Calculated results with some random noise added

approximate HSE06 run on monoclinic HfO2 (space group P21/c), nearest-neighbor pair of calcium replacing a hafnium atom and an Al_Hf substitution (remark: the host may rearrange around Al_Hf–Ca_Hf(0); the host may rearrange around Ca_Hf(0)) finished: energy released by the reaction Al_Hf(0) + Ca_Hf(0) → Al_Hf–Ca_Hf(0) = 1.1 eV
approximate HSE06 run on BN (space group F-43m), vacancy left by a missing N atom in the first coordination shell of the C-on-B substitution (remark: C_B–v_N can rearrange into a lower defect; v_N can rearrange into a lower defect) finished: complex binding energy for total charge 0 = 3.14 eV
approximate HSE06 run on HfZrO4 (space group Pc), nearest-neighbour configuration of the H interstitial and La on the Zr sublattice, an ordered alloy finished: binding energy of the -2 complex = 0.59 eV
approximate HSE06 run on zinc-blende GaAs, single Be atom replacing Ga immediately neighbouring Zn at a site normally held by Ga finished: binding energy (positive if they attract) (Be_Ga(-1) + Zn_Ga(-1) → Be_Ga–Zn_Ga(-2)) = -0.77 eV